# Surrogate-model predictions (not first-principles results)

When Co(0001) on V-terminated A15-structured V3Si(111) is calculated with ML-r²SCAN+rVV10 (remark: this method failed a lab check), the work of separation is 4.24 J/m².
We ran ML-r²SCAN+rVV10 on Pb(111) on ZrC(001) (rock salt structure) (remark: this method failed a lab check) and found that its work of separation is 1.22 J/m².
When Pt3Sn(111) on Hf-ended SrHfO3(101) (orthorhombic perovskite structure) is calculated with ML-r²SCAN+rVV10 (remark: this method failed a lab check), the work of separation is 1.37 J/m².
We ran ML-r²SCAN+rVV10 on CoAl(110) on CrB-structured VB(111) (remark: this method failed a lab check) and found that its work of separation is 4.37 J/m².
We ran ML-r²SCAN+rVV10 on Al3Sc(111) on TiAl-terminated antiperovskite-structured Ti3AlN(111) (remark: this method failed a lab check) and found that its work of separation is 3.45 J/m².
When AgMg(110) on fluorite-structured CeO2(111) is calculated with ML-r²SCAN+rVV10 (remark: this method failed a lab check), the work of separation is 1.45 J/m².
When Ru(0001) on B-terminated CuAl2-structured W2B(001) is calculated with ML-r²SCAN+rVV10 (remark: this method failed a lab check), the work of separation is 5.20 J/m².
When CuZn(110) on rock salt-structured TiC(001) is calculated with ML-r²SCAN+rVV10 (remark: this method failed a lab check), the work of separation is 2.17 J/m².